These calculated values have been blurred a little, so none is exact.

For a system consisting of a N–B defect pair (N_O–B_Si) in hafnon (hafnium(IV) silicate), the approximate DFT (r2SCAN) lowest energy found relative to the nearest pair (charge -2, 3.3 Å apart) is about 0.0 eV.
For a vacancy–Ge defect pair (V_O–Ge_Zr) in monoclinic zirconium(IV) oxide, the approximate DFT (r2SCAN) lowest energy found relative to the nearest pair (charge +2, 3.61 Å apart) is 1.0 eV.
The predicted lowest energy found relative to the nearest pair (charge -3, 4.49 Å apart) for C on O's site next to Lu on Hf's site in monoclinic HfO2 (P21/c), using approximate DFT (r2SCAN), is about -0.5 eV.
For a Si–Be defect pair (Si_Ga–Be_Ga) in CuAu-type GaInAs2 (an ordered alloy) (remark: Be_Ga–Si_Ga(0) can rearrange into a lower defect), approximate DFT (r2SCAN) gives the lowest energy found relative to the nearest pair (charge 0, 5.92 Å apart) as about 0.07 eV.
For a Sr–Sr defect pair (Sr_Hf–Sr_Hf) in monoclinic hafnium(IV) oxide (No. 14), we find the approximate DFT (r2SCAN) lowest energy found relative to the nearest pair (charge -4, 4.54 Å apart) to be -0.09 eV.
The approximate DFT (r2SCAN) data give the lowest energy found relative to the nearest pair (charge -1, 3.62 Å apart) for a N–Hf defect pair (N_O–Hf_Si) in quartz (silicon(IV) oxide) (No. 154) as -0.76 eV.
The approximate DFT (r2SCAN) value of the lowest energy found relative to the nearest pair (charge -2, 4.77 Å apart) for a N–N defect pair (N_S–N_S) in molybdenite (moly disulfide) (No. 194) (remark: N_S–N_S(-2) has its parts in two layers) is 0.1 eV.
For Zn on Ga's site next to Zn on Ga's site in zinc-blende GaAs (F-43m), approximate DFT (r2SCAN) gives the lowest energy found relative to the nearest pair (charge -2, 5.67 Å apart) as about -0.06 eV.
When a F–F defect pair (F_O–F_O) in rhombohedral lanthanum aluminium oxide is treated with approximate DFT (r2SCAN), the lowest energy found relative to the nearest pair (charge +2, 3.57 Å apart) is -0.21 eV.
For the lowest energy found relative to the nearest pair (charge -1, 3.61 Å apart) for a vacancy–Sc defect pair (V_C–Sc_Si) in 4H-carborundum, the approximate DFT (r2SCAN) value is 2.36 eV.
Within approximate DFT (r2SCAN), the lowest energy found relative to the nearest pair (charge +1, 4.6 Å apart) for Cl on S's site next to Mo on W's site in 2H-WS2 (P63/mmc) comes to 0.22 eV.
According to approximate DFT (r2SCAN), the lowest energy found relative to the nearest pair (charge +2, 4.71 Å apart) for an As–As defect pair (As_Ge–As_Ge) in diamond-cubic germanium equals -0.45 eV.
We report the approximate DFT (r2SCAN) lowest energy found relative to the nearest pair (charge +2, 4.21 Å apart) for Al on Mg's site next to Al on Mg's site in MgO (Fm-3m) as about 0.14 eV.
If you need the lowest energy found relative to the nearest pair (charge 0, 3.73 Å apart) for an In–F defect pair (In_Hf–F_O) in monoclinic hafnium(IV) oxide (No. 14), approximate DFT (r2SCAN) gives about 0.47 eV.
The approximate DFT (r2SCAN) number for the lowest energy found relative to the nearest pair (charge 0, 4.56 Å apart) of a N–F defect pair (N_O–F_O) in wurtzite zinc monoxide (No. 186) is about 0.09 eV.
